Estimates for ideal, clean interfaces

Q: What does ML-predicted r²SCAN+rVV10 give for a film of Bi(01-15) on trigonal SiO<sub>2</sub>(01-11) (remark: this method failed a lab check: work of separation)?
A: The work of separation is 0.44 J/m².

Task: estimate the ML-predicted r²SCAN+rVV10 result for Pnnm InS(100) on Cmc21 SrBi2Ta2O9(100).
Answer: work of separation 0.42 J/m²

Q: What does ML-predicted r²SCAN+rVV10 give for a film of NbO(100) on PtTe<sub>2</sub>(0001)?
A: The work of separation is 1.58 J/m².

Q: What does ML-predicted r²SCAN+rVV10 give for a film of BaSiN<sub>2</sub>(010) on rhombohedral LaAlO<sub>3</sub>(10-14)?
A: The work of separation is 0.69 J/m².

Task: estimate the ML-predicted r²SCAN+rVV10 result for P2/c GdTaO4(001) on Pm-3m LaAlO3(100).
Answer: work of separation 2.4 J/m²

Task: estimate the ML-predicted r²SCAN+rVV10 result for C2/m NbTe2(20-1) on R-3m Bi2Te2Se(0001) (remark: this method failed a lab check: work of separation).
Answer: work of separation 0.28 J/m²

Task: estimate the ML-predicted r²SCAN+rVV10 result for a film of Ga(100) on HoHg(111).
Answer: work of separation 2.2 J/m²

Task: estimate the ML-predicted r²SCAN+rVV10 result for a film of MgSc<sub>2</sub>S<sub>4</sub>(100) on MgS(100).
Answer: work of separation 0.65 J/m²

Q: What does ML-predicted r²SCAN+rVV10 give for a film of Ta<sub>2</sub>Si(211) on RbNdS<sub>2</sub>(10-14) (remark: this method failed a lab check: work of separation)?
A: The work of separation is 1.18 J/m².

Task: estimate the ML-predicted r²SCAN+rVV10 result for a film of NbP(001) on BaSe(100) (remark: this method failed a lab check: work of separation).
Answer: work of separation 1.4 J/m²

Q: What does ML-predicted r²SCAN+rVV10 give for Pm-3m HfIr3(111) on Pnma BaBr2(001) (remark: this method failed a lab check: work of separation)?
A: The work of separation is 0.93 J/m².

Task: estimate the ML-predicted r²SCAN+rVV10 result for a film of MoP(10-11) on Ba<sub>2</sub>Nb<sub>5</sub>O<sub>9</sub>(001).
Answer: work of separation 1.91 J/m²

Q: What does ML-predicted r²SCAN+rVV10 give for Im-3m Li(111) on P212121 BeO2H2(011) (remark: this method failed a lab check: work of separation)?
A: The work of separation is 0.7 J/m².

Task: estimate the ML-predicted r²SCAN+rVV10 result for Fm-3m YB12(110) on R-3c LaAlO3(11-20) (remark: this method failed a lab check: work of separation).
Answer: work of separation 2.42 J/m²

Q: What does ML-predicted r²SCAN+rVV10 give for a film of LiOH(001) on rhombohedral GeTe(11-20)?
A: The work of separation is 0.22 J/m².

Q: What does ML-predicted r²SCAN+rVV10 give for a film of Co<sub>2</sub>B(101) on TaNi<sub>3</sub>(001)?
A: The work of separation is 4.55 J/m².

Task: estimate the ML-predicted r²SCAN+rVV10 result for P63/mmc K3Sb(10-10) on P21/c Ba2TiO4(010).
Answer: work of separation 0.76 J/m²

Task: estimate the ML-predicted r²SCAN+rVV10 result for a film of MoN(11-20) on NdPt<sub>2</sub>(111).
Answer: work of separation 3.75 J/m²

Task: estimate the ML-predicted r²SCAN+rVV10 result for a film of Nb<sub>4</sub>N<sub>5</sub>(001) on TbTe(100).
Answer: work of separation 1.31 J/m²

Task: estimate the ML-predicted r²SCAN+rVV10 result for a film of Sb<sub>2</sub>S<sub>3</sub>(101) on KMgF<sub>3</sub>(100).
Answer: work of separation 0.3 J/m²

Q: What does ML-predicted r²SCAN+rVV10 give for a film of InAs(100) on Ba<sub>3</sub>TiS<sub>5</sub>(001)?
A: The work of separation is 0.88 J/m².

Q: What does ML-predicted r²SCAN+rVV10 give for P-4m2 Ga2AsP(001) [zincblende (100)] on P42/nmc HfO2(001)?
A: The work of separation is 0.56 J/m².

Task: estimate the ML-predicted r²SCAN+rVV10 result for a film of YPd<sub>3</sub>(111) on Ag<sub>3</sub>Sn(100).
Answer: work of separation 2.69 J/m²

Q: What does ML-predicted r²SCAN+rVV10 give for a film of V(100) on BaO(100) (remark: this method failed a lab check: work of separation)?
A: The work of separation is 1.11 J/m².